Surrogate-model predictions for real and hypothetical materials (not first-principles results).

Mg3ZnIn8S16 (space group P2/m), V(S)⁰, S-rich
functional: ML-r²SCAN
E_f: 2.39 eV

Y2C (space group P-3m1), neutral C vacancy, C-rich
functional: ML-r²SCAN
E_f: 1.21 eV

TiMo2AlN2 (space group P6_3/mmc), V(N)⁰, N-rich
functional: ML-r²SCAN
E_f: 1.91 eV

Ta2Mn2Ag4PbO13 (space group P-1), V(O)⁰, O-rich
functional: ML-HSE06
E_f: 1.93 eV

CaAg2GeS4 (space group P-42m), V(S)⁰, S-rich
functional: ML-r²SCAN
E_f: 1.72 eV

Li13SnTe4PS3 (space group Pm), neutral Sn vacancy, Sn-rich
functional: ML-r²SCAN
E_f: 2.25 eV

ZnHfN2 (space group Fd-3m), V(N)⁰, N-rich
functional: ML-r²SCAN
E_f: 2.97 eV

K2PH (space group Cmcm), V(K)⁰, K-rich
functional: ML-r²SCAN
E_f: 1.73 eV

Fe3Ge2Te2 (space group R-3m), V(Ge)⁰, Ge-rich
functional: ML-r²SCAN
E_f: 1.04 eV

CeTm3S6 (space group P2_1/m), V(S)⁰, S-rich
functional: ML-r2SCAN+rVV10
E_f: 4.19 eV

SbBO4 (space group I41/amd), neutral Sb vacancy, Sb-rich
functional: ML-r²SCAN
E_f: 10.98 eV

NaGaTe2 (space group I4/mcm), V(Te)⁰, Te-rich
functional: ML-r2SCAN+rVV10
E_f: 1.91 eV